Within ML-r²SCAN+rVV10, Pa-3 PdSb2(100) on Fm-3m CsF(100) (remark: this method failed a lab check) is found to have a W<sub>sep</sub> of 0.22 J/m^2.

Within ML-r²SCAN+rVV10 with HSE06 band edges, the KI(110)/AlAs(100) heterointerface, lattice match 2 is found to have a valence band step from AlAs to KI of -1.71 eV.

Within ML-r²SCAN, monoclinic Ba<sub>2</sub>GeSe<sub>4</sub> (P2<sub>1</sub>) (remark: without LO-TO splitting) is found to have a maximum zone-center phonon frequency (no LO-TO splitting) of 296 1/cm.

The (001) face of orthorhombic Mg<sub>3</sub>MnO<sub>4</sub> (Pmmm) (from the bulk band edges) was studied in ML-HSE06, where its ionisation energy equals 4.48 eV.

Fm-3m La(100) on Pnma CuSbS2(001) was studied in ML-r²SCAN+rVV10 with HSE06 band edges (remark: this method failed a lab check), where its electron barrier height equals 0.56 eV.

Within ML-HSE06, interstitial H in LiNbO2 (P63/mmc) (remark: further charges may be stable) is found to have a (0/-1) defect level above the top of the valence band of 1.96 eV.

orthorhombic RaEr<sub>4</sub>Te<sub>5</sub>Ru<sub>4</sub>O<sub>29</sub> (Imma) was studied in ML-r²SCAN, where its CBM effective mass equals 2.52 mₑ.

Within ML-r²SCAN+rVV10, HfTeSe<sub>4</sub> in bilayer form (remark: this method failed a lab check) is found to have a work of separation W<sub>sep</sub> of 0.276 J/m^2.

HfRu on GaAs(110) was studied in ML-r²SCAN with HSE06 band edges (remark: this method failed a lab check), where its electron barrier height equals 0.48 eV.

orthorhombic palladium diselenide (Cmce) was studied in ML-HSE06, where its estimated energy gap equals 0.00 eV.

K2ThSi3O9 (P63/m) was studied in ML-r²SCAN, where its CBM effective mass equals 0.55 mₑ.

Within ML-HSE06, orthorhombic NaSr<sub>2</sub>Cu<sub>23</sub>O<sub>14</sub> (Ima2) is found to have an estimated energy gap of 2.20 eV.